Estimated by a model fitted to DFT

At the estimated r²SCAN+rVV10 level, Bi2Te2S(0001) [R-3m] deposited on CuI(111)A [F-43m] shows a work of separation of 0.38 J/m².
According to estimated r²SCAN+rVV10, Mo2N(100) [I41/amd] deposited on KAuO2(011) [Pmmm] (remark: this method failed a lab check: work of separation) has a work of separation of 2.06 J/m².
According to estimated r²SCAN+rVV10, P63/mcm Nb5N6(10-10) on Fd-3m YRh2(110) has a work of separation of 3.49 J/m².
At the estimated r²SCAN+rVV10 level, V3Ge(110) [Pm-3n] deposited on Al(100) [Fm-3m] shows a work of separation of 3.8 J/m².
At the estimated r²SCAN+rVV10 level, Cu(110) [Fm-3m] deposited on InTaO4(010) [P2/c] (remark: this method failed a lab check: work of separation) shows a work of separation of 1.44 J/m².
At the estimated r²SCAN+rVV10 level, I4/mmm NbPd3(001) on Cmcm Pd3Te2(010) shows a work of separation of 3.37 J/m².
At the estimated r²SCAN+rVV10 level, Fm-3m LiH(100) on Fd-3m Si(111) shows a work of separation of 1.02 J/m².
At the estimated r²SCAN+rVV10 level, Mo3Si(100) [Pm-3n] deposited on Fe(111) [Im-3m] shows a work of separation of 4.58 J/m².
According to estimated r²SCAN+rVV10, Hf(10-10) [P63/mmc] deposited on Ag2BaSnS4(100) [I222] (remark: this method failed a lab check: work of separation) has a work of separation of 2.7 J/m².
At the estimated r²SCAN+rVV10 level, La(111) on MgWO4(010) (wolframite structure) (remark: this method failed a lab check: a work of adhesion's change between two substrates) shows a work of separation of 1.25 J/m².
According to estimated r²SCAN+rVV10, P63/mmc Mg(10-10) on C2/m ZnV2O6(10-1) (remark: this method failed a lab check: work of separation) has a work of separation of 2.28 J/m².
At the estimated r²SCAN+rVV10 level, Pm-3m SrHg(100) on Fm-3m ZrC(100) shows a work of separation of 1.41 J/m².
At the estimated r²SCAN+rVV10 level, YGe3(010) [Cmcm] deposited on BaH2(100) [Pnma] (remark: this method failed a lab check: work of separation) shows a work of separation of 1.4 J/m².
At the estimated r²SCAN+rVV10 level, Zr(0001)/fluorite-type CaF2(110) (remark: this method failed a lab check: a work of adhesion's change between two substrates) shows a work of separation of 1.05 J/m².
At the estimated r²SCAN+rVV10 level, YAlO3(110) [Pnma] deposited on BN(0001) [P63/mmc] shows a work of separation of 0.36 J/m².
At the estimated r²SCAN+rVV10 level, NbO(100) [Pm-3m] deposited on BP(110) [F-43m] (remark: this method failed a lab check: work of separation) shows a work of separation of 2.88 J/m².
At the estimated r²SCAN+rVV10 level, Ru(10-10) [P63/mmc] deposited on PtSi(101) [Pnma] shows a work of separation of 4.46 J/m².
At the estimated r²SCAN+rVV10 level, Ir3Ge7(110) [Im-3m] deposited on Tc(0001) [P63/mmc] shows a work of separation of 3.5 J/m².
According to estimated r²SCAN+rVV10, Pd(100) [Fm-3m] deposited on Hf(0001) [P63/mmc] has a work of separation of 5.88 J/m².
According to estimated r²SCAN+rVV10, AgGaTe2(110) [I-42d] deposited on FeSe2(010) [Pnnm] has a work of separation of 0.4 J/m².
At the estimated r²SCAN+rVV10 level, Pd7Se2(001) [P21/c] deposited on NdAlO3(01-12) [R-3c] (remark: this method failed a lab check: work of separation) shows a work of separation of 1.84 J/m².
According to estimated r²SCAN+rVV10, ThTe(110) [Pm-3m] deposited on NaTmS2(0001) [R-3m] (remark: this method failed a lab check: work of separation) has a work of separation of 1 J/m².
According to estimated r²SCAN+rVV10, ZrRh3(110) [Pm-3m] deposited on LiZnP(110) [F-43m] (remark: this method failed a lab check: work of separation) has a work of separation of 3.09 J/m².
At the estimated r²SCAN+rVV10 level, SrPd2(110) [Fd-3m] deposited on ScAl3(110) [Pm-3m] shows a work of separation of 3.28 J/m².
At the estimated r²SCAN+rVV10 level, CaZrO3(001) [Pnma] deposited on RbLaO2(10-14) [R-3m] shows a work of separation of 0.62 J/m².
At the estimated r²SCAN+rVV10 level, FeF2(101) [P42/mnm] deposited on BaSb2O6(11-20) [P-31m] shows a work of separation of 0.99 J/m².
According to estimated r²SCAN+rVV10, I4/mmm WSi2(001) on Fm-3m NiSi2(110) has a work of separation of 2.44 J/m².
At the estimated r²SCAN+rVV10 level, Al(001)/Zr-terminated orthorhombic perovskite-type SrZrO3(101) (remark: this method failed a lab check: a work of adhesion's change between two substrates) shows a work of separation of 1.43 J/m².
At the estimated r²SCAN+rVV10 level, KLaS2(0001) [R-3m] deposited on ZrO2(100) [Pca21] shows a work of separation of 0.29 J/m².
At the estimated r²SCAN+rVV10 level, Li2Te(111) [Fm-3m] deposited on Ba4As2O(101) [I4/mmm] shows a work of separation of 0.57 J/m².
According to estimated r²SCAN+rVV10, Pb(111) on YTaO4(−111) (M′-fergusonite structure) (remark: this method failed a lab check: a work of adhesion's change between two substrates) has a work of separation of 0.39 J/m².
According to estimated r²SCAN+rVV10, Bi2TeO6(110) [Cmce] deposited on AgAlSe2(110) [I-42d] has a work of separation of 1.21 J/m².